Crystal, Space group, Case, Method, Ionization potential [eV]
ZnCrGa₅FeCu₂O₁₃(120) surface, Pbcm, from the bulk band edges, ML-r2SCAN+U, 5.09
V₃Cd₂FeO₁₂(001) surface, P1̄, from the bulk band edges, ML-HSE, 8.27